ML estimates for known or invented materials (not simulated directly).

We ran ML-r2SCAN on the ThNb<sub>2</sub>B<sub>2</sub> (001) surface (Immm, orthorhombic) and found that its work function is 2.6 eV. When a-Se<sub>0.52</sub>Ge<sub>0.36</sub>Sb<sub>0.07</sub>Ga<sub>0.05</sub> is calculated with ML-r2SCAN+rVV10 (remark: a learned potential made the glass), the formation energy is -0.2 eV/atom. When monolayer BiOBr on Pd(100) is calculated with ML-r2SCAN+rVV10 with HSE06 band edges (remark: this method failed a lab check), the electron barrier is -0.2 eV. We ran ML-HSE06 on Mn3Ni2F10 (Pm) and found that its estimated band gap is 4.8 eV. When amorphous Al<sub>2</sub>O<sub>3</sub> covered by crystalline V<sub>3</sub>Mo is calculated with ML-r2SCAN (remark: a learned potential made the glass; this method failed a lab check), the effective work function is 4.0 eV. We ran ML-r2SCAN0 on LuSnSbO6 (P312) and found that its estimated band gap is 6.0 eV. We ran an ML model of the study of a defect (r2SCAN, against HSE06's band edges, with one trapped carrier's self-interaction removed) on Ge on B's site in Na3Sc2(BO3)3 (R3) (remark: further charges may be stable) and found that its defect's formation energy in mid-gap, under the growth that favours it is 1.6 eV. When Os<sub>3</sub>Se<sub>8</sub> (R-3, rhombohedral) is calculated with ML-r2SCAN+rVV10, the estimated band gap is 0.0 eV. We ran an ML model of a learned potential on a-Si<sub>0.49</sub>S<sub>0.43</sub>Ge<sub>0.08</sub> and found that its density is 2.4 g/cm³. We ran an ML model of a dielectric-dependent hybrid + SOC on SrHfO<sub>3</sub>/KNbO<sub>3</sub>, strained to KTa<sub>0.25</sub>Nb<sub>0.75</sub>O<sub>3</sub> (001) (remark: this method failed a lab check) and found that its electron barrier from the first layer into the second is -3.0 eV. When a-Te<sub>0.86</sub>Ge<sub>0.11</sub>Ga<sub>0.03</sub> is calculated with ML-r2SCAN+rVV10 (remark: a learned potential made the glass), the formation energy is 0.1 eV/atom. When Sc<sub>2</sub>B<sub>9</sub>Si (R-3m, rhombohedral) is calculated with ML-r2SCAN, the formation energy is -0.4 eV per atom. We ran ML-r2SCAN on a learned potential's paths on vacancy-mediated Ca self-diffusion in CaPdBN (P4/nmm, tetragonal) (path: the easiest) and found that its migration barrier is 1.4 eV. We ran ML-HSE06 + SOC on In<sub>0.1875</sub>Ga<sub>0.8125</sub>Sb/In<sub>0.5625</sub>Al<sub>0.25</sub>Ga<sub>0.1875</sub>As, strained to Zn<sub>0.125</sub>Cd<sub>0.875</sub>Se (001) (remark: this method failed a lab check) and found that its electron barrier from the first layer into the second is -0.5 eV. When Zr<sub>6</sub>IrRu<sub>3</sub>Pt<sub>6</sub>Rh<sub>2</sub> (P-31m, trigonal) is calculated with ML-r2SCAN, the formation energy is -0.9 eV per atom. When the Ti<sub>6</sub>Ru<sub>6</sub>AsP<sub>5</sub> (0001) surface (P-62m, hexagonal) is calculated with ML-r2SCAN+rVV10, the work function is 4.5 eV. We ran ML-HSE06 on Cs<sub>2</sub>Cu<sub>2</sub>TiS<sub>4</sub> (P4<sub>2</sub>/mcm, tetragonal) and found that its estimated band gap is 2.7 eV. When YSb<sub>5</sub>O<sub>14</sub> (C222<sub>1</sub>, orthorhombic) is calculated with ML-r2SCAN, the static dielectric constant is 12. We ran ML-r2SCAN with hybrid band edges on an amorphous B<sub>0.6</sub>Tm<sub>0.4</sub>O<sub>1.5</sub>/monolayer WSe<sub>2</sub> stack (remark: a learned potential made the glass; this method failed a lab check; 4f levels left out) and found that its electron barrier is 2.3 eV. We ran ML-r2SCAN on NiAuPdPt (I-4m2, tetragonal) and found that its bulk modulus is 195 GPa. When the MnSc<sub>2</sub>Se<sub>4</sub> (20-1) surface (C2/m, monoclinic) is calculated with ML-r2SCAN, the surface energy is 0.4 J/m². When TiRh3 on Si(001), with segregated Y is calculated with ML-r2SCAN with HSE06 band edges (remark: this method failed a lab check), the electron barrier is 0.5 eV. When cobalt containing dissolved rhodium at 750 kelvin is calculated with ML-r2SCAN, the free energy of segregation to grain boundaries is -0.2 eV. We ran an ML model of a dielectric-dependent hybrid + SOC on β-In<sub>0.5</sub>Ga<sub>1.5</sub>O<sub>3</sub>/β-Ga<sub>2</sub>O<sub>3</sub>, strained to β-Al<sub>0.75</sub>Ga<sub>1.25</sub>O<sub>3</sub> (001) (remark: this method failed a lab check) and found that its hole barrier from the first layer into the second is 0.2 eV. We ran ML-r2SCAN+U on NdVO3 (P-1) and found that its formation energy is -3.2 eV per atom. When ZnO(10-10) contacted by Yb is calculated with ML-r2SCAN with HSE06 band edges (remark: this method failed a lab check), the electron barrier is -0.2 eV. When CuAsS4 (C2/c) (at 300 K) is calculated with ML-r2SCAN+rVV10, the isotopically pure lattice thermal conductivity is 2.1 W/(m K). When YAu on ZnO(0001) is calculated with ML-r2SCAN with HSE06 band edges (remark: this method failed a lab check), the electron barrier is -0.5 eV. We ran ML-r2SCAN on La<sub>6</sub>Zr<sub>2</sub>Tl<sub>3</sub>Pd<sub>9</sub> (P-3, trigonal) and found that its bulk modulus is 81 GPa. When Ni12As5 (R32) is calculated with ML-r2SCAN, the estimated band gap is 0.0 eV. When amorphous Ta47Al31Y22 oxide is calculated with ML-r2SCAN+rVV10 (remark: a learned potential made the glass), the density is 6.3 g/cm³. When a S-site vacancy (V<sub>S</sub>) in MgHgMn<sub>2</sub>S<sub>4</sub> (I-42m, tetragonal) (under the most favorable growth conditions for the defect) is calculated with ML-r2SCAN+rVV10 with HSE06 band edges (remark: further charges may be stable), the formation energy with Fermi level in mid gap is 2.3 eV.